Approximate values: calculated results with some random noise added.

Modelling the complex formed by silicon replacing zirconium and tantalum replacing zirconium (Si_Zr–Ta_Zr) in monoclinic ZrO2 (P21/c, no. 14) with approximate hybrid DFT (HSE06), one finds that the (+1/-1) charge transition level above the VBM is about 4.12 eV.
With exchange and correlation described by approximate hybrid DFT (HSE06), the migration energy along [0 0 1] for interstitial tantalum (Ta_i) diffusion in zircon-type HfSiO4 (2+ charge state, unpaired electrons: 1) is 0.10 eV.
This section concerns the Bi2Al4O9 (010)/SnO2 (100) interface, whose work of separation W_sep in approximate r2SCAN+rVV10 is about 1.2 J/m^2.
For Sn in place of Ga or In at the interface of In0.25Ga0.75As on GaAs(001) (0.78×10¹⁴ per cm²), approximate DFT (r2SCAN) gives the segregation energy from bulk In0.25Ga0.75As as 0.0 eV.
Applied to diffusion of the C_N-V_N complex in orthorhombic Si2N2O (neutral charge state), approximate DFT (r2SCAN) gives the highest saddle-point energy for solute jumps as about 4.23 eV.
The ΔEc (SrO relative to GeSe) that approximate r2SCAN+rVV10 with HSE06 band edges assigns to GeSe (001) with a SrO (100) overlayer is 0.80 eV.
Property: partition energy ΔE (in Ge − in Si0.25Ge0.75); system: Ge on (001)-oriented Si0.25Ge0.75 with Ga occupying Ge or Si lattice sites at the interface (1.59×10¹⁴ atoms/cm²) (remark: the alloy is an ordered stand-in); approximate DFT (r2SCAN) value: about -0.05 eV.
For the complex formed by arsenic replacing silicon and phosphorus replacing carbon (As_Si–P_C) in 4H-SiC (remark: As_Si–P_C(+2) can rearrange into a lower defect), the metastable (+2/+1) charge transition level below the CBM at the approximate hybrid DFT (HSE06) level of theory is about 0.85 eV.
With exchange and correlation described by approximate hybrid DFT (HSE06), the change in the band offsets of In0.5Ga0.5P relative to GaAs for B substituting for Ga or In at the In0.5Ga0.5P/GaAs(001) interface (1.56×10¹⁴ atoms/cm²) is about 0.02 eV.
Going by approximate hybrid DFT (HSE06), the binding energy Eb (energy cost of separating the pair) for neutral defects for Si on As's site next to a vacancy of As in zinc-blende GaAs (F-43m) (remark: v_As can rearrange into a lower defect) should be 1.97 eV.
For reference, the approximate r2SCAN+rVV10 with HSE06 band edges ΔEc (ZnV2O6 relative to CaTiSiO5) for CaTiSiO5 (100) with a ZnV2O6 (10-1) overlayer is about -0.80 eV.
